(112) N3SrTi2 surface [Immm]
functional: ML-RPBE
energy of adsorption of CO (GGA-RPBE): -1.17 eV

Mn2Fe3Cu3 [Pmmm], (001) surface
functional: ML-RPBE
RPBE adsorption energy of N: -0.65 eV

(103) Al2CoSi surface [I4/mmm]
functional: ML-BEEF-vdW, on RPBE's structures
E_ads(H) from BEEF-vdW: -0.20 eV

(010) NiO3Zr surface [Pnma]
functional: ML-RPBE
energy of adsorption of CO (GGA-RPBE): -0.59 eV

(011) Ge2YZr surface [P21/m]
functional: ML-RPBE
RPBE adsorption energy of H: -0.22 eV

(010) Ag3AuCd surface [Cm]
functional: ML-DFT-r2SCAN
r²SCAN adsorption energy of H: 0.10 eV

(010) Er2Ge4Nb3 surface [Pnma]
functional: an ML model of the study of adsorption in HSE06+D4 (starting from r2SCAN's structures)
OH adsorption energy (HSE06+D4): -2.05 eV

(112) tetragonal Fe8O23Sr8 surface
functional: ML-RPBE
energy of adsorption of OH (GGA-RPBE): 0.24 eV

CaInGa4 [P6/mmm], (0001) surface
functional: an ML model of the study of adsorption in HSE06 (starting from r2SCAN+rVV10's structures)
CO adsorption energy (HSE06): -0.36 eV

Ta5Nb6W [Immm], (100) surface
functional: ML-RPBE
RPBE adsorption energy of O: -2.37 eV

GaNiPdRu2Pt2 [P3m1], (0001) surface
functional: an ML model of the study of adsorption in HSE06+D4 (starting from r2SCAN's structures)
adsorption energy of hydrogen from HSE06 with the D4 dispersion correction: -0.32 eV

(110) Ga3In8MgN8Ni26Pd2 surface [Pm]
functional: ML-RPBE
RPBE adsorption energy of H: -0.47 eV